Surrogate-model predictions

monoclinic HfO2 [P21/c], In substituting for Hf next to the Hf vacancy
functional: ML-HSE06
remark: shallow levels aren't counted
thermodynamic +1/0 level above the valence band: 0.66 eV